Machine-learning estimates.

[ML-r²SCAN+rVV10] dizinc stannate (Zn2SnO4) (Pbam), (101) face: E_vac − E_VBM = 6.46 eV
[ML-r2SCAN meta-GGA] dicalcium germanate (Ca2GeO4) (P21/c), (10-1) face: E_vac − E_VBM = 6.20 eV
[ML-r2SCAN meta-GGA] barium superoxide (Ba(O2)2) (C2), (10-1) face: E_vac − E_VBM = 4.86 eV
[ML-r2SCAN meta-GGA] ScBi(BO3)2(01-12) surface (R-3): E_vac − E_VBM = 6.93 eV
[ML-r²SCAN+rVV10] Ga2AlN3(100) surface (Imm2): E_vac − E_VBM = 5.99 eV
[ML-r²SCAN+U] FeZrO3(11-23) surface (R-3): E_vac − E_VBM = 4.57 eV
[ML-r²SCAN+rVV10] K5GaSn2 (P21/m), (20-1) surface: E_vac − E_VBM = 2.13 eV
[ML-r2SCAN meta-GGA] Ra4Sb3AsO14 (P21/m), (012) surface: E_vac − E_VBM = 4.92 eV
[ML-r²SCAN+rVV10] lithium gallium diselenide (LiGaSe2) (P-4m2), (112) face: E_vac − E_VBM = 6.04 eV
[ML-r2SCAN meta-GGA] Li2AlBO4(312) surface (I-4): E_vac − E_VBM = 5.79 eV
[ML-r²SCAN+rVV10] Tl2Sn2Se3(110) surface (C2/c): E_vac − E_VBM = 4.42 eV
[ML-r²SCAN+U+rVV10] silver pertechnetate (AgTcO4) (P63mc), (0001) face: E_vac − E_VBM = 7.61 eV
[ML-r2SCAN meta-GGA] zinc selenate (ZnSeO4) (P-1), (-113) face: E_vac − E_VBM = 8.13 eV
[ML-r2SCAN meta-GGA] Zn3GaAlS6(11-20) surface (R3m): E_vac − E_VBM = 6.23 eV
[ML-r2SCAN meta-GGA] La2O(CN2)2(011) surface (C2/c): E_vac − E_VBM = 5.65 eV
[ML-r²SCAN+rVV10] Na2AcScTe4(001) surface (P2/m): E_vac − E_VBM = 3.47 eV
[ML-r²SCAN+U+rVV10] Co2ZnO4(100) surface (I41/amd): E_vac − E_VBM = 5.56 eV
[ML-r2SCAN meta-GGA] magnesium dititanate (MgTi2O5) (Cmcm), (110) face: E_vac − E_VBM = 6.97 eV
[ML-r2SCAN meta-GGA] GeSc2Se4 (Pnma), (100) surface: E_vac − E_VBM = 5.41 eV
[ML-r²SCAN+U] TiO(SeO4) (P4/n), (001) face: E_vac − E_VBM = 9.42 eV
[ML-r²SCAN+rVV10] RaLa2CdSe5 (I4/mcm), (001) surface: E_vac − E_VBM = 4.99 eV
[ML-r2SCAN meta-GGA] Al3IrO6 (R3), (01-12) surface: E_vac − E_VBM = 5.16 eV
[ML-r2SCAN meta-GGA] TiPdGe(100) surface (F-43m): E_vac − E_VBM = 4.08 eV
[ML-r²SCAN+U] FeGa2O4(11-20) surface (R-3): E_vac − E_VBM = 5.14 eV